Output of a DFT surrogate for possibly hypothetical materials.

ML-HSE06+SOC predicts that the AlAs/Al0.875In0.125P heterojunction, (001) orientation, at the in-plane lattice constant of GaAs (remark: this method failed a lab check) has a ΔEc (In0.125Al0.875P relative to AlAs) of -0.3 eV.